Estimates, from a fitted model

compound | ML-estimated transverse sound velocity [km·s⁻¹]
NbSe1.5Te0.5 (P-3m1): 2.0
In0.86Fe0.14Sb: 1.9